crystal & method & remark & electron barrier height [eV] \\
\hline
film of P-6m2 WN (10-10) on Fm-3m KH (100) & ML-r2SCAN+rVV10 with HSE06 band edges & this method failed a lab check & 3.83 \\
film of P6_3/mmc Ti3Al (0001) on I4/mmm Ca4Bi2O (001) & ML-r2SCAN+rVV10 with HSE06 band edges & this method failed a lab check & 0.20 \\
film of P4/mbm Hf3Ge2 (100) on R-3m TlBiS2 (0001) & ML-r2SCAN+rVV10 with HSE06 band edges & this method failed a lab check & -0.45 \\
film of Fm-3m VH2 (110) on Pm-3m CsPbCl3 (100), fit 3 & ML-r2SCAN+rVV10 with HSE06 band edges & this method failed a lab check & 0.48 \\
film of Pm-3m MgAg (110) on R-3c In2O3 (01-12), fit 2 & ML-r2SCAN+rVV10 with HSE06 band edges & this method failed a lab check & -0.35 \\
film of Fd-3m Ti2C (111) on Cmc2_1 SrBi2Ta2O9 (100) & ML-r2SCAN+rVV10 with HSE06 band edges & this method failed a lab check & 0.87 \\
film of P2_1/c Pd7Se2 (001) on I4/mmm K2HgO2 (110) & ML-r2SCAN+rVV10 with HSE06 band edges & this method failed a lab check & 1.04 \\
film of P-6m2 WN (0001) on Pnma Ca2Ge (001) & ML-r2SCAN+rVV10 with HSE06 band edges & this method failed a lab check & 0.58 \\
film of R-3m Pt2Te3 (0001) on P4_2/mmc PtS (112) & ML-r2SCAN+rVV10 with HSE06 band edges & this method failed a lab check & 0.98 \\
I4/mmm TiGa3(001) on C2/m ZnMgO2(100) & ML-r2SCAN+rVV10 with HSE06 band edges & this method failed a lab check & 0.87 \\
film of P4/mbm Ta3B2 (100) on Fm-3m CdO (100), fit 2 & ML-r2SCAN+rVV10 with HSE06 band edges & this method failed a lab check & -1.04 \\
film of P6_3/mmc NiSb (0001) on Fdd2 Ba3P4 (010) & ML-r2SCAN+rVV10 with HSE06 band edges & this method failed a lab check & 0.45 \\
film of P6_3/mmc Lu (10-10) on P6_3mc BN (0001)A, fit 2 & ML-r2SCAN+rVV10 with HSE06 band edges & this method failed a lab check & 3.61 \\
Im-3m Fe(100) on Pm-3m Sr3BiN(110) & ML-r2SCAN+rVV10 with HSE06 band edges & this method failed a lab check & 0.36 \\
film of Fm-3m HfC (100) on P-4m2 Al2AsP (100) [zincblende (110)] & ML-r2SCAN+rVV10 with HSE06 band edges & this method failed a lab check & 0.74 \\
film of P4/mbm Hf3Si2 (100) on C2/m MnPS3 (001) & ML-r2SCAN+rVV10 with HSE06 band edges & this method failed a lab check & 1.14 \\
Fm-3m TiN(100) on Pnma YCuS2(101) & ML-r2SCAN+rVV10 with HSE06 band edges & this method failed a lab check & 0.56 \\
film of I4_1/amd YSi2 (001) on R-3c Al2O3 (0001) & ML-r2SCAN+rVV10 with HSE06 band edges & this method failed a lab check & 4.56 \\
film of Fm-3m NbN (100) on Pnma LaAsTe (001) & ML-r2SCAN+rVV10 with HSE06 band edges & this method failed a lab check & 0.02 \\
film of Pm-3m NdZn (110) on C2/m As2Te3 (001) & ML-r2SCAN+rVV10 with HSE06 band edges & this method failed a lab check; 4f levels left out & 0.09 \\
film of Pnma Cr3C2 (001) on Pm-3m BaZrO3 (100) & ML-r2SCAN+rVV10 with HSE06 band edges & this method failed a lab check & 1.12 \\
P42/mnm MoO2(101) on P213 RuSi(110) & ML-r2SCAN+rVV10 with HSE06 band edges & this method failed a lab check & 0.41 \\
Pnma IrGe(001) on P42/mnm SnO2(110) & ML-r2SCAN+rVV10 with HSE06 band edges & this method failed a lab check & -0.17 \\
film of Pm-3n W (100) on F-43m BAs (110) & ML-r2SCAN+rVV10 with HSE06 band edges & this method failed a lab check & 1.20 \\